These calculated values have been blurred a little, so none is exact.

Property: electron barrier from Al0.3125Ga0.6875As0.4375P0.5625 into GaAs0.25P0.75; system: the junction between Al0.3125Ga0.6875As0.4375P0.5625 and GaAs0.25P0.75, strained to AlP (001); approximate HSE06+SOC value: about 0.19 eV.
For the relative energy (substituting for P in atomic layer 3 of In0.5Ga0.5P, vs. main interface site) of the N-on-P substitutional defect at the interface of In0.5Al0.5P on (001)-oriented In0.5Ga0.5P (1.55×10¹⁴ atoms/cm²), approximate r²SCAN yields about 0.7 eV.
At the approximate HSE06 level, the binding energy of the complex (> 0 is attractive) for neutral defects for the (B_Si–Mg_Si) defect complex in quartz (silica) (P3_221, trigonal) (remark: the host may rearrange around Mg_Si(0)) is 3.13 eV.
Density functional theory with approximate r²SCAN puts the grain boundary segregation energy per defect for a (10-11) grain boundary in Ru with O in hole 2 at about -1.64 eV.
Estimated binding energy of the complex (> 0 is attractive) for neutral defects for the (Mg_Hf–Li_i) defect complex in baddeleyite-type hafnium oxide (approximate HSE06): 4.9 eV.
Estimated upper-bound estimate of the three-dimensional migration energy barrier for interstitial indium diffusion in Al2O3 (alumina) (C2/m, monoclinic, θ-phase, 3+ charge state) (remark: The r2SCAN search in the smaller supercell gave a path whose top lies 0.5 eV above this path's highest saddle in that same cell; In r2SCAN a form with the displaced host atom further from the guest, or the host further rearranged, lies up to 0.5 eV below the lowest compact form; The r2SCAN search in 100 sites also met a path whose top is at only about 0.8 eV) (approximate r²SCAN): about 1.82 eV.
Approximate r2SCAN+rVV10 with HSE06 band edges electron barrier from LaAlO3 into PbSe for a film of PbSe(110) on rhombohedral LaAlO3(11-20): -2.1 eV.
Question: For interstitial F at the In0.5Al0.5As/InP(001) interface (1.43×10¹⁴ atoms/cm²), what is the energy to transfer the dopant from the In0.5Al0.5As interior to the interface in approximate r²SCAN? Answer: 0.01 eV.
Using approximate HSE06, we find that the band line-up shift (Si0.5Ge0.5 minus Si) for tin occupying Ge or Si lattice sites at the interface of Si0.5Ge0.5 on (110)-oriented silicon (1.19×10¹⁴ atoms/cm²) (remark: the alloy is an ordered stand-in) is about 0.0 eV.
Estimated hole barrier from In0.25Ga0.75As0.375P0.625 into Al0.125Ga0.875As for the junction between In0.25Ga0.75As0.375P0.625 and Al0.125Ga0.875As, strained to GaAs (001) (approximate HSE06+SOC): -0.05 eV.
Within approximate HSE06, the electron barrier from GaAs into Al0.5Ga0.5As for the interface of Al0.5Ga0.5As grown on (001) GaAs comes to 0.3 eV.
Note that the approximate HSE06 binding energy of the complex (> 0 is attractive) for neutral defects for the (C_N–Ca_Ga) defect complex in GaN (gallium nitride) is 0.7 eV.
For Al on Hf's site next to a vacancy of O in HfZrO4 (Pc, an ordered alloy), the transition level ε(2+/+) measured from the VBM expected from approximate PBE0 is 1.6 eV.
In the case of Ca on Ga's site next to S on N's site in wurtzite GaN (P63mc), the lowest energy found at a separation of 3.74 Å relative to the nearest-neighbor pair (charge state 0) from approximate r²SCAN is 0.0 eV.
In the case of interstitial argon diffusion in SiO2 (silica) (P3_221, trigonal, α-quartz, neutral charge state), the upper-bound estimate of the three-dimensional migration energy barrier from approximate r²SCAN is about 1.19 eV.
In this work, the energy to transfer the dopant from the InP interior to the interface for C in place of As or P at the interface of In0.5Ga0.5As on InP(001) (0.72×10¹⁴ per cm²) at the approximate r²SCAN level is -0.3 eV.
If you need the segregation free energy at grain boundaries (ΔF_seg) for Ge-doped Al at 850 K, approximate r²SCAN gives about -0.61 eV.
For the metastable transition level ε(+/0) measured down from the CBM for the (C_N–C_N) defect complex in AlN (aluminum nitride), the approximate HSE06 value is about 4.42 eV.
